Estimates for ideal, clean interfaces

ML-r²SCAN+rVV10 run on NiGe (011) grown on PrNbO4 (22-1) (remark: this method failed a lab check: work of separation) finished: separation work = 0.95 J/m^2
ML-r²SCAN+rVV10 run on Cu2HgSiTe4 (001) grown on KPrS2 (10-14) finished: separation work = 0.55 J/m^2
ML-r²SCAN+rVV10 run on P63/mmc Ru(0001) on Fm-3m PrH2(111) finished: separation work = 2.94 J/m^2
ML-r²SCAN+rVV10 run on CuInSe2 (103) grown on Ba3As2O8 (01-15) finished: separation work = 0.98 J/m^2
ML-r²SCAN+rVV10 run on TiSi2 (001) (Fddd) grown on HfMo2 (111) finished: separation work = 4.67 J/m^2
ML-r²SCAN+rVV10 run on Fm-3m RbCl(110) on Fm-3m NaCl(110) finished: separation work = 0.29 J/m^2
ML-r²SCAN+rVV10 run on CuPd (110)/InTaO4 (−111) (remark: this method failed a lab check: a work of adhesion's change between two substrates) finished: ideal work of separation (W_sep) = 1.25 J/m^2
ML-r²SCAN+rVV10 run on Pm-3m YZn(111) on P63/mmc Re(10-10) finished: separation work = 3.62 J/m^2